Calculated results with some random noise added

| formula | symmetry | system | theory | remark | result |
|---|---|---|---|---|---|
| SiC | F4̄3m | gold diffusing interstitially, 3C, q = +1 | approximate DFT (r2SCAN) | - | three-dimensional migration energy 1.91 eV |
| aluminum oxide Al₂O₃ | C2/m | silver diffusing interstitially, θ-phase, q = +1 | approximate DFT (r2SCAN) | The lowest form's or the saddle's largest moves, in the smaller cell and then in HSE06, add up to over 0.8 Å, so HSE06's value is less sure | E_m along [0 1 0] 0.01 eV |
| ZnSe | F-43m | He migration by the interstitial mechanism, zinc-blende, charge 0 | approximate DFT (r2SCAN) | - | three-dimensional migration energy 0.9 eV |
| zinc sulfide ZnS | F4̄3m | tungsten diffusing interstitially, zinc-blende, q = 0 | approximate DFT (r2SCAN) | The program warned of excitonic_instability at the lowest form or on the highest hop, so an electronic state may not be the lowest; At the highest saddle the closed shell isn't the lowest electronic state; If the spin changes on the way, to 4 unpaired electrons, the barrier in r2SCAN could be as low as 0.61 eV; If the spin changes on the way, to 4 unpaired electrons, the barrier in HSE06 could be as low as 0.64 eV; If the spin changes on the way, to 2 unpaired electrons, the barrier in r2SCAN in the smaller cell could be as low as 0.98 eV | three-dimensional migration energy 1.21 eV |
| BN | P6₃/mmc | arsenic diffusing interstitially, hexagonal, q = +1, unpaired electrons: 2 | approximate DFT (r2SCAN) | - | 2D migration barrier in the (0 0 1) plane 0.47 eV |
| SiGe | F4̄3m | oxygen diffusing interstitially, ordered zinc-blende, q = 0 | approximate DFT (r2SCAN) | The final single points moved r2SCAN's barrier by -0.16 eV, so it depends on the k-points, or on which electronic state a run finds | three-dimensional migration energy 2.13 eV |
| YOF | R3̄m | gallium–vacancy pair moving on the yttrium sublattice, rhombohedral, q = -3 | approximate DFT (r2SCAN) | - | 2D migration barrier in the (0 0 1) plane 3.34 eV |
| titanium oxide TiO₂ | P4₂/mnm | hafnium diffusing interstitially, rutile, q = +4 | approximate hybrid DFT (HSE06) | In r2SCAN a form with the displaced host atom further from the guest, or the host further rearranged, lies up to 0.6 eV below the lowest compact form | E_m along [0 0 1] 1.92 eV |